Output of a DFT surrogate for real and hypothetical materials.

Calculations on WPd3 [C2/m] with ML-DFT (r2SCAN) yield a K of 239 GPa.

With ML-r2SCAN+rVV10, we obtain for ScZr2S6 [I-4m2] a K of 69 GPa.

With ML-DFT (r2SCAN), we obtain for Ho$_{2}$Mn$_{2}$Sn [Immm, No. 71] a K of 67 GPa.

Calculations on Ca$_{14}$Ga$_{5}$Mg$_{15}$ [P4mm, No. 99] with ML-DFT (r2SCAN) yield a K of 31 GPa.

Calculations on CdMg$_{2}$O$_{4}$Zn [Pnma, No. 62] with ML-DFT (r2SCAN) yield a K of 129 GPa.

Calculations on LaTi26Tc27 [Pm-3m] with ML-DFT (r2SCAN) yield a K of 206 GPa.

Calculations on Bi$_{2}$Pd$_{9}$Sn [P4/mmm, No. 123] with ML-DFT (r2SCAN) yield a K of 149 GPa.

With ML-DFT (r2SCAN), we obtain for W3Mn2Pt [P4/mmm] a K of 237 GPa.

With ML-DFT (r2SCAN), we obtain for Cu$_{2}$GaSc$_{3}$ [I-4m2, No. 119] a K of 91 GPa.

With ML-DFT (r2SCAN), we obtain for Ba9SrZn6In13Ga6 [P31m] a K of 35 GPa.

With ML-r2SCAN+U+rVV10, we obtain for Ru4I7BrNCl7 [R3m] a K of 17 GPa.

Calculations on NiAuIn2 [P-3m1] with ML-DFT (r2SCAN) yield a K of 97 GPa.

With ML-DFT (r2SCAN), we obtain for Li$_{3}$Se$_{2}$ [P6/mmm, No. 191] a K of 32 GPa.

With ML-r2SCAN+rVV10, we obtain for O$_{11}$S$_{2}$Ta$_{2}$ [Cm, No. 8] a K of 51 GPa.

Calculations on RhW7S16 [Amm2] with ML-DFT (r2SCAN) yield a K of 41 GPa.

Calculations on HfIr$_{6}$Sb$_{4}$ [P-6m2, No. 187] with ML-DFT (r2SCAN) yield a K of 196 GPa.